# Estimates from a network trained on simulations (not calculations)

Formula & Space group & Case & Theory & Remark & Result \\
\hline
Y$_{0.5}$Bi$_{0.5}$Al$_{0.75}$Sc$_{0.25}$O$_{3}$/SrZr$_{0.75}$Ge$_{0.25}$O$_{3}$ interface on a (001) Ca$_{0.5}$Pb$_{0.5}$SnO$_{3}$ substrate & - & - & an ML model of a dielectric-dependent hybrid with spin–orbit coupling & this method failed a lab check & conduction band lineup (SrZr$_{0.75}$Ge$_{0.25}$O$_{3}$ measured from Y$_{0.5}$Bi$_{0.5}$Al$_{0.75}$Sc$_{0.25}$O$_{3}$) 0.90 eV \\
film of ZrO$_{2}$(111) (Fm$\bar{3}$m) on SrCaSi(001) (Pnma) & - & - & ML-r²SCAN+rVV10 & this method failed a lab check & W$_{sep}$ 0.90 J m-2 \\
HfBeGa$_{2}$ & #123 & - & ML-r²SCAN & - & predicted band-gap energy 0.00 eV \\
Ag2InAlTe3Se & P1 & - & ML-r²SCAN & - & compression modulus 44.4 GPa \\
BaAg$_{4}$Ru$_{6}$ & #187 & - & ML-r²SCAN & - & predicted band-gap energy 0.00 eV \\
CrTiTe4 & P-3m1 & - & ML-r²SCAN & - & predicted band-gap energy 0.00 eV \\
β-Al0.75In0.5Ga0.75O3/β-Ga2O3 on β-Al0.25Ga1.75O3(−201) & - & - & an ML model of a dielectric-dependent hybrid with spin–orbit coupling & this method failed a lab check & conduction band lineup (β-Ga$_{2}$O$_{3}$ measured from β-Al$_{0.75}$In$_{0.5}$Ga$_{0.75}$O$_{3}$) -0.16 eV \\
(011)-oriented BaMnFeF$_{7}$ surface & #14 & - & ML-r²SCAN+U & - & ionization energy 6.27 eV \\
SmSc6Ge7Ru4 & P4/mmm & - & ML-r²SCAN & - & ρ(300 K) 55 micro-ohm cm \\
KCaIBr$_{2}$ & #99 & - & ML-r²SCAN+rVV10 & - & enthalpy of formation -2.03 eV per atom \\
PbZrO$_{3}$/PbHfO$_{3}$ interface on a (001) Sr$_{0.5}$Pb$_{0.5}$ZrO$_{3}$ substrate & - & - & an ML model of a dielectric-dependent hybrid with spin–orbit coupling & this method failed a lab check & valence band lineup (PbZrO$_{3}$ measured from PbHfO$_{3}$) 0.01 eV \\
SrSbO$_{2}$Cl & #63 & V$_{O}$ & ML-r²SCAN with HSE06 band edges & further charges may be stable & (0/−1) acceptor level above the valence band 3.56 eV \\